Machine-learning estimates.

Sr6YIn(BO3)6 (R-3)
functional: ML-r²SCAN
static k value: 10.9

La<sub>2</sub>Mn<sub>7</sub>Te<sub>2</sub>Se<sub>8</sub>O<sub>31</sub> (P2<sub>1</sub>)
functional: ML-PBEsol+U
static k value: 11.2

Ca2PaP3 (C2/m)
functional: ML-r²SCAN+rVV10
static k value: 25.6

Li4CrSbPo2O12 (P-1)
functional: ML-r²SCANh
static k value: 21.0